According to ML-r2SCAN with HSE06's shift, amorphous Si47Y20Al20La13 oxide (remark: a learned potential made the glass; this method failed a lab check) has a predicted Tauc gap of 6.5 eV.
At the ML-r2SCAN level, Sr3GeO4 in #11 shows an electron effective mass of 0.9 electron masses.